Output of a DFT surrogate for real and hypothetical materials

formula & functional & density [g/cm³] \\
\hline
amorphous Y-Si-La-O-N (cation ratio Y:Si:La = 51:45:4, N/(N+O) = 0.12) & an ML model of a learned potential & 4.20 \\
a-SiMgO$_{x}$N$_{y}$ (Si:Mg = 88:12, O:N = 62:38) & an ML model of a learned potential & 2.65 \\
a-Se$_{56}$Si$_{18}$Te$_{26}$ & an ML model of a learned potential & 4.01 \\
a-Si$_{0.59}$Mg$_{0.33}$Ti$_{0.08}$O$_{1.67}$ & an ML model of a learned potential & 2.52 \\
a-GeYTaO$_{x}$N$_{y}$ (Ge:Y:Ta = 43:38:19, O:N = 69:31) & an ML model of a learned potential & 5.48 \\
a-Ge$_{31}$Se$_{20}$Si$_{7}$Te$_{42}$ & an ML model of a learned potential & 4.77 \\
a-GaSiMgO$_{x}$N$_{y}$ (Ga:Si:Mg = 48:44:8, O:N = 91:9) & an ML model of a learned potential & 3.23 \\
a-Al$_{0.64}$Y$_{0.19}$Si$_{0.17}$O$_{1.585}$ & an ML model of a learned potential & 3.30 \\
amorphous Mg52Si28Al20 oxide & an ML model of a learned potential & 2.76 \\
amorphous Si83Y17 oxynitride with 12% N & an ML model of a learned potential & 2.82 \\
a-SiLaScO$_{x}$N$_{y}$ (Si:La:Sc = 49:44:7, O:N = 65:35) & an ML model of a learned potential & 4.72 \\
a-SiAlTaO$_{x}$N$_{y}$ (Si:Al:Ta = 66:25:9, O:N = 65:35) & an ML model of a learned potential & 3.29 \\
a-As$_{10}$Ge$_{16}$Si$_{74}$ & an ML model of a learned potential & 3.99 \\
a-Mg$_{0.5}$Si$_{0.41}$Ti$_{0.05}$Al$_{0.04}$O$_{1.48}$ & an ML model of a learned potential & 2.71 \\
amorphous Sb30Ga70 & an ML model of a learned potential & 5.15 \\
a-Ga$_{26}$Ge$_{14}$S$_{60}$ & an ML model of a learned potential & 3.19 \\
a-Ge$_{11}$Sb$_{3}$Se$_{81}$Si$_{5}$ & an ML model of a learned potential & 3.97 \\
a-Mg$_{0.45}$Al$_{0.41}$Si$_{0.14}$O$_{1.345}$ & an ML model of a learned potential & 2.81 \\
a-Si$_{0.56}$La$_{0.22}$Ta$_{0.17}$Ti$_{0.05}$O$_{1.975}$ & an ML model of a learned potential & 4.14 \\
a-As$_{37}$Ga$_{11}$S$_{52}$ & an ML model of a learned potential & 3.33 \\
a-Al$_{0.63}$Si$_{0.37}$O$_{1.685}$ & an ML model of a learned potential & 2.62 \\
a-SiAlLaO$_{x}$N$_{y}$ (Si:Al:La = 46:36:18, O:N = 67:33) & an ML model of a learned potential & 3.65 \\
a-Si$_{0.93}$Mg$_{0.07}$O$_{1.93}$ & an ML model of a learned potential & 2.21 \\
a-Mg$_{0.62}$Al$_{0.34}$Si$_{0.04}$O$_{1.21}$ & an ML model of a learned potential & 2.89 \\
amorphous As25Sb17Ga21S31Se6 & an ML model of a learned potential & 4.44 \\
a-SiAlYO$_{x}$N$_{y}$ (Si:Al:Y = 82:9:9, O:N = 86:14) & an ML model of a learned potential & 2.64 \\
amorphous Si65Sr23Ti6Ta6 oxide & an ML model of a learned potential & 3.18 \\
a-Si$_{0.6}$Al$_{0.32}$Ti$_{0.08}$O$_{1.84}$ & an ML model of a learned potential & 2.38 \\
amorphous Sb oxynitride with 20% N & an ML model of a learned potential & 5.02 \\
a-As$_{11}$Ga$_{9}$Ge$_{24}$Se$_{56}$ & an ML model of a learned potential & 4.39 \\
a-Sr$_{0.51}$Si$_{0.26}$Al$_{0.23}$O$_{1.375}$ & an ML model of a learned potential & 3.67 \\
amorphous Si40Mg32Al28 oxide & an ML model of a learned potential & 2.61 \\